formula & space group & method & ΔH$_f$ [eV/atom] \\
\hline
HfTi$_2$Al & No. 12 & ML-DFT (r2SCAN) & -0.23 \\